KInAs4 (Fdd2, #43) was studied in ML-DFT-r2SCAN (remark: without LO-TO splitting), where its top zone-centre optical mode equals 252 cm-1.
an In0.1875Al0.8125As/GaAs0.5P0.5 heterostructure grown on Al0.375Ga0.625P(110) was studied in ML-HSE06 + spin-orbit coupling (remark: this method failed a lab check), where its valence band offset of the first layer with respect to the second layer equals 0.0 eV.
Within ML-DFT-r2SCAN, La6TeSe3S2 (C2/m) is found to have a predicted energy band gap of 0.0 eV.
an InAs0.375P0.625/In0.625Ga0.375As0.625P0.375 heterostructure grown on GaAs(001) was studied in ML-HSE06 + spin-orbit coupling (remark: this method failed a lab check), where its conduction band offset of the second layer with respect to the first layer equals 0.0 eV.
GaN covered by amorphous Ca0.6P0.4O1.6 was studied in ML-r2SCAN with hybrid band edges (remark: a learned potential made the glass; this method failed a lab check), where its ΔE_c (insulator relative to the semiconductor) equals 3.1 eV.
BN(110) [F-43m] covered by NbN(100) [Fm-3m] was studied in ML-r2SCAN+rVV10 with HSE06 band edges (remark: this method failed a lab check), where its electron Schottky barrier equals 2.8 eV.
Within ML-HSE06 + spin-orbit coupling, In0.0625Al0.8125Ga0.125N/GaN on ZnO(0001) (remark: this method failed a lab check) is found to have a conduction band offset of the second layer with respect to the first layer of -0.8 eV.
NiRu4Ir5 (P4/mmm, #123) was studied in ML-DFT-r2SCAN, where its bulk resistivity at room temperature equals 11 μΩ·cm.
Pm-3m VRh3(100) on P31c Si3N4(10-10) was studied in ML-r2SCAN+rVV10 (remark: this method failed a lab check), where its work of separation (WoS) equals 3.5 J/m².
Within ML-DFT-HSE06, Al16C8SeS7 (I-4, #82) is found to have an optical permittivity ε_opt of 5.9.
A B_C center in Sc4C3 (I-43d, #220) was studied in ML-DFT-HSE06 (remark: further charges may be stable), where its (0/-) acceptor level above the valence band equals 0.0 eV.
ZrHCl3 (Ima2, #46) was studied in ML-r2SCAN+rVV10, where its hole effective mass m_h* equals 4 m₀.
Tl2Mg2(TeO4)3 (P213) was studied in ML-GW (G0W0@r2SCAN), where its predicted energy band gap equals 4.7 eV.
A V_Be center in ordered BeS0.5Se0.5 (I-42d, #122) was studied in ML-DFT-HSE06 (remark: further charges may be stable), where its (0/-) acceptor level above the valence band equals 1.0 eV.
Within ML-HSE06 + spin-orbit coupling, an Al0.125Ga0.875As0.5625Sb0.4375/AlAs0.25P0.75 heterostructure grown on InP(001) (remark: this method failed a lab check) is found to have a valence band offset of the first layer with respect to the second layer of 0.9 eV.
Within ML-DFT-r2SCAN, Sr2Ca70La3P5 (P4/mmm, #123) is found to have a B_0 of 19 GPa.